Approximate values from a learned model for possibly hypothetical materials (not calculations).

With ML-DFT-r2SCAN, we obtain for Co–Sc–Zr amorphous alloy (84 at.% Co, 10 at.% Sc and 6 at.% Zr) (remark: a learned potential made the glass; the modulus is about 15% above a fully relaxed glass's) a modulus of elasticity in tension of 132 GPa.